Machine-learning estimates, not calculations

- baddeleyite-type HfO2, Sn–Be complex (Sn(Hf)–Be(Hf)): ML-DFT-HSE06 E_bind (energy released on pairing) for neutral defects 0.37 eV